# Approximate values from a learned model for possibly hypothetical materials (not calculations)

compound; symmetry; theory; predicted band gap [eV]
Mn₃BaS₄; C2/c, monoclinic; ML-r²SCAN+rVV10; 1.76
Ti₂MgCa₃O₈; P2₁/c, monoclinic; ML-TASK; 5.27